Machine-learning estimates, not calculations

{"formula": "Re(101̄0) on top of BaMoO₄(101)", "xc": "ML-predicted r2SCAN+rVV10", "remark": "this method failed a lab check: work of separation", "interfacial work of separation [J m⁻²]": 0.8}
{"formula": "Ru(0001) on top of TiAl(001)", "xc": "ML-predicted r2SCAN+rVV10", "interfacial work of separation [J m⁻²]": 5.85}